Machine-learning estimates, not calculations

Crystal	Functional	Remark	Separation work [J/m²]
film of tetragonal Ni3P(100) on cubic Na3OCl(100)	ML-estimated r²SCAN+rVV10	this method failed a lab check: work of separation	1.8
film of monoclinic Cu6Sn5(001) on hexagonal ZrTe(10-10)	ML-estimated r²SCAN+rVV10	-	0.8
P4/mmm TiAl(101) on P-6m2 MoP(10-10)	ML-estimated r²SCAN+rVV10	-	3.4
P63/mmc ZrNi3(10-10) on R-3m NaN3(11-20)	ML-estimated r²SCAN+rVV10	this method failed a lab check: work of separation	0.9